Estimated by a model fitted to DFT

ML-r2SCAN predicts that migration of the Mo_Si–V_Si pair in 4H-CSi (charge state 0) has a migration barrier of 5.32 eV.